Predictions of a model fitted to DFT for possibly hypothetical materials (not simulated directly):

Formula  Space group  Functional  Remark  Result
Fe(110) on LaPO4(001) (monazite structure)  -  ML-r2SCAN+rVV10  this method failed a lab check  ideal work of separation 1.05 J m-2
YTi2NbC4  Cmmm, No. 65  ML-DFT-r2SCAN  -  compression modulus 229 GPa